# Approximate values from a learned model (not first-principles results)

Compound, Space group, Case, Functional, Remark, Result
"amorphous SiAlYON (22.7 at.% Si, 11.9 at.% Al, 5.2 at.% Y, 38.5 at.% O and 21.7 at.% N)", -, -, an ML model of a learned potential, -, ρ_mass 3.15 g/cc
junction between β-Al₁.₂₅Ga₀.₇₅O₃ and β-In₀.₅Ga₁.₅O₃ (substrate: β-Lu₂O₃(001)), -, -, an ML model of a dielectric-dependent hybrid + spin-orbit coupling, this method failed a lab check, VBO (β-Al₁.₂₅Ga₀.₇₅O₃ − β-In₀.₅Ga₁.₅O₃) -0.18 eV
triclinic Cs₃CoO₃, P-1, "(1 1 -2)-oriented surface, from the bulk band edges", ML-r2SCAN+U, -, valence band maximum below the vacuum level 2.66 eV
"amorphous S-Sb-Ge (20 at.% Sb and 5 at.% Ge, balance S)", -, -, ML-hybrid DFT (HSE06), a learned potential made the glass, predicted electronic gap not counting tail states 2.20 eV
monoclinic K₃RbZn₂Sn₂, Pm, -, ML-DFT (r2SCAN), -, conduction-band effective mass 0.81 m₀
orthorhombic Na₂Sn₂S₅, Cmcm, -, ML-DFT (r2SCAN), -, modulus of rigidity 13.7 GPa
amorphous Sc50Si50 oxynitride with 39% N, -, -, ML-DFT (r2SCAN), a learned potential made the glass, predicted energy gap including band tails 3.04 eV
monoclinic K₂LaSbTe₄, P2/m, -, ML-r2SCAN+rVV10, -, hole mass 0.99 m₀
SiS2, Fd-3m, "(100) surface, from the bulk band edges", ML-hybrid DFT (HSE06), -, valence band maximum below the vacuum level 6.84 eV
CaPdGa4, Cmcm, -, ML-DFT (r2SCAN), -, formation enthalpy -0.51 eV atom⁻¹
CaY3CuAu3Te4, C2/m, "neutral Cu vacancy, Cu-rich", ML-DFT (r2SCAN), -, formation enthalpy 0.08 eV
monoclinic PdCrTe₄, C2/m, (2 0 -1)-oriented surface, ML-r2SCAN+rVV10, -, work function φ 5.02 eV
rhombohedral ThPa₃O₈, R-3m, (0001)-oriented surface, ML-DFT (r2SCAN), -, work function φ 2.69 eV
monoclinic TaNi₁₃Pd₂Al₄, C2/m, (1 0 -1)-oriented surface, ML-DFT (r2SCAN), -, surface energy γ 2.36 J m⁻²
Na₂Se(111) [Fm-3m]/BaO₂H₂(10-1) [P2₁/c] heterostructure, -, -, ML-r2SCAN+rVV10 with HSE06 band edges, -, VBO (Na₂Se − BaO₂H₂) 1.95 eV
orthorhombic ZnMgSe₂, Pna2₁, Se(Zn) defect, ML-hybrid DFT (HSE06), further charges may be stable, trap level E_t − E_v (+/0) 0.73 eV
cubic iridium, Fm-3m, isolated Ca impurity, ML-DFT (r2SCAN), -, impurity solution energy relative to its pure element 0.84 eV
triclinic SrGeSb₄Se₆S₂, P-1, -, "ML-HSE06 with spin-orbit coupling where it matters, over all directions", -, conduction-band effective mass 0.37 m₀
cubic Mn₅O₈, P4₃32, (2 1 0)-oriented surface, ML-DFT (r2SCAN), -, valence band maximum below the vacuum level 5.67 eV
triclinic CuW₇(P₂O₇)₈, P-1, -, ML-hybrid DFT (HSE06), -, predicted energy gap 1.12 eV
Os(0001)/Sb₂Te₃ monolayer junction, -, -, ML-r2SCAN+rVV10 with HSE06 band edges, this method failed a lab check, electron Schottky barrier -0.22 eV
Cu(100)/TiS₃ monolayer junction, -, -, ML-r2SCAN+rVV10 with HSE06 band edges, this method failed a lab check, electron Schottky barrier 0.20 eV
amorphous Ta76Sr24 oxide, -, -, ML-r2SCAN+rVV10, a learned potential made the glass, Young's modulus 78 GPa
amorphous germanium scandium oxide (Ge₀.₇₂Sc₀.₂₈O₁.₈₆), -, -, ML-DFT (r2SCAN), a learned potential made the glass, energy of formation per atom -2.45 eV atom⁻¹